Estimated by a model fitted to DFT

formula & symmetry & case & theory & remark & result \\
\hline
alpha-gallium nitride & - & Co–C complex (Co$_{i}$–C$_{i}$) & ML-HSE06 & - & binding energy of the complex (C$_{i}^{+}$ + Co$_{i}^{2+}$ → (C$_{i}$–Co$_{i}$)$^{3+}$, energy released on pairing) -0.16 eV \\
zinc-blende silicon carbide & - & Se–Mg complex (Se$_{C}$–Mg$_{Si}$) & ML-HSE06 & shallow levels aren't counted & (+/0) defect level above the top of the valence band 0.32 eV \\
α-quartz silica & P3$_{2}$21 & migration of the Cr interstitial, +3 charge state & ML-estimated r2SCAN & - & migration barrier 0.57 eV \\
h-boron nitride & P6$_{3}$/mmc & Cu–Br complex (Cu$_{i}$–Br$_{N}$) & ML-predicted HSE06 & - & binding energy of the complex (E$_{F}$ = E$_{v}$ + E$_{g}$/2, energy released on pairing) 0.6 eV \\
zinc-blende cadmium telluride & F-43m & migration of the N interstitial, -2 charge state & estimated r2SCAN & - & migration barrier 1.08 eV \\
silicon-I & - & Sn–Ag complex (Sn$_{Si}$–Ag$_{Si}$) & ML-HSE06 & - & binding energy of the complex (neutral pair from neutral constituents, energy released on pairing) 0.29 eV \\
alpha-alumina & R-3c & O–Sc complex (O$_{i}$–Sc$_{Al}$) & surrogate HSE06 & shallow levels aren't counted & (+/0) defect level above the top of the valence band 1.2 eV \\
diamond (carbon) & - & Mg–Cd complex (Mg$_{C}$–Cd$_{C}$) & ML-predicted HSE06 & - & binding energy of the complex (Cd$_{C}^{-}$ + Mg$_{C}^{-}$ → (Cd$_{C}$–Mg$_{C}$)$^{2-}$, energy released on pairing) 4.77 eV \\
m-hafnium oxide & - & F–Mo complex (F$_{i}$–Mo$_{Hf}$) & estimated HSE06 & - & binding energy of the complex (Mo$_{Hf}^{-}$ + F$_{i}^{-}$ → (Mo$_{Hf}$–F$_{i}$)$^{2-}$, energy released on pairing) -0.08 eV \\
cuprous oxide & Pn-3m & Cr–Cl complex (Cr$_{i}$–Cl$_{O}$) & ML-estimated HSE06 & shallow levels aren't counted & (2+/+) defect level above the top of the valence band 0.03 eV \\
wurtzite zinc oxide & P6$_{3}$mc & migration of the vanadium interstitial, +5 charge state & ML-r2SCAN & - & migration barrier 1.46 eV \\
β-Si3N4 & P63/m & C on N's site next to Zn on Si's site & ML-estimated HSE06 & shallow levels aren't counted & (2-/3-) defect level above the top of the valence band 3.92 eV \\